Estimated by a model fitted to DFT

crystal	space group	system	theory	remark	result
cubic Y2O3	Ia-3	Zn on Y's site next to interstitial vanadium (V, which isn't a vacancy)	ML-predicted HSE06	shallow levels aren't counted	donor level (1+/0) above Ev 3.63 eV
4H-SiC	P63mc	S on Si's site next to vanadium (V, which isn't a vacancy) on Si's site	ML-predicted HSE06	-	association energy (positive = bound) for Fermi level at the conduction band minimum 0.56 eV
Al2O3	R-3c	W migration by the vacancy mechanism, corundum, on Al's site, paired with a vacancy of Al, charge -2	ML-predicted r2SCAN	-	migration barrier 3.05 eV
polar orthorhombic HfO2	Pca21	defect pair of interstitial manganese and a lutetium-on-hafnium substitution	ML-HSE06	-	association energy (positive = bound) for Fermi level in the middle of the gap 0.37 eV
Si2N2O	Cmc21	defect pair of a chlorine-on-oxygen substitution and an arsenic-on-nitrogen substitution	surrogate HSE06	-	association energy (positive = bound) for neutral pair from neutral constituents 0.43 eV
h-BN	-	defect pair of a chlorine-on-nitrogen substitution and a carbon-on-nitrogen substitution	ML-HSE06	-	association energy (positive = bound) for Fermi level at the valence band maximum 0.14 eV
ZnO (zinc oxide)	-	defect pair of a lanthanum-on-zinc substitution and an indium-on-zinc substitution	surrogate HSE06	-	association energy (positive = bound) for neutral pair from neutral constituents -0.43 eV
β-Si3N4	P63/m	defect pair of interstitial lithium and interstitial potassium	surrogate HSE06	-	association energy (positive = bound) for neutral pair from neutral constituents 2.73 eV
wurtzite BeO	-	diffusion of the Ga_Be-Va_Be complex, singly negative	estimated HSE06	-	migration barrier 2.27 eV
cubic CaF2	-	defect pair of interstitial manganese and a vacant fluorine site	estimated HSE06	-	association energy (positive = bound) for (Va_F–Mn_i)²⁻ from Va_F¹⁻ + Mn_i¹⁻ 0.15 eV
2H-WSe2	-	defect pair of interstitial cobalt and a tantalum-on-tungsten substitution	estimated HSE06	-	association energy (positive = bound) for (Ta_W–Co_i)⁰ from Ta_W¹⁻ + Co_i¹⁺ 0.51 eV
α-quartz GeO2	-	Mo_i migration, triply positive	ML-estimated HSE06	-	migration barrier 1.05 eV
beta-Ga2O3	C2/m	vacancy of O next to interstitial Cr	ML-HSE06	shallow levels aren't counted	transition level (4+/2+) above Ev 1.98 eV
tetragonal SnO	-	Sb_i migration, triply positive	surrogate HSE06	-	migration barrier 1.07 eV
CdTe (cadmium telluride)	-	defect pair of an oxygen-on-tellurium substitution and an arsenic-on-cadmium substitution	surrogate HSE06	shallow levels aren't counted	transition level (1+/1−) above Ev 1.15 eV
AlN (aluminum nitride)	-	defect pair of a tin-on-aluminum substitution and a silicon-on-aluminum substitution	estimated HSE06	-	association energy (positive = bound) for (Si_Al–Sn_Al)²⁺ from Si_Al¹⁺ + Sn_Al¹⁺ -0.5 eV
HfZrO4 (hafnium zirconium oxide)	Pc	defect pair of a silicon-on-zirconium substitution and a fluorine-on-oxygen substitution, ordered alloy structure	surrogate HSE06	-	association energy (positive = bound) for (F_O–Si_Zr)¹⁻ from F_O¹⁺ + Si_Zr²⁻ 0.7 eV
C	Fd-3m	S on C's site next to interstitial O	surrogate HSE06	-	association energy (positive = bound) for (S_C–O_i)¹⁻ from S_C¹⁺ + O_i²⁻ 4.49 eV
GaP (gallium phosphide)	-	Br_i migration, singly positive	ML-estimated r2SCAN	-	migration barrier 1.22 eV
bixbyite In2O3	-	defect pair of interstitial chlorine and a nickel-on-indium substitution	ML-HSE06	-	association energy (positive = bound) for (Ni_In–Cl_i)²⁺ from Ni_In¹⁺ + Cl_i¹⁺ 0.13 eV
A-type La2O3	-	defect pair of a vacant oxygen site and a chlorine-on-oxygen substitution	ML-HSE06	-	association energy (positive = bound) for (Cl_O–Va_O)³⁺ from Cl_O¹⁺ + Va_O²⁺ 0.15 eV
Sc2O3	Ia-3	Cu migration by the interstitial mechanism, bixbyite, charge +2	ML-r2SCAN	-	migration barrier 1.14 eV
rutile SnO2	-	defect pair of a beryllium-on-tin substitution and an arsenic-on-tin substitution	ML-HSE06	shallow levels aren't counted	acceptor level (0/1−) above Ev 1.17 eV
α-quartz SiO2	P3221	defect pair of a rhenium-on-silicon substitution and a rhenium-on-silicon substitution	surrogate HSE06	shallow levels aren't counted	donor level (1+/0) below Ec 3.66 eV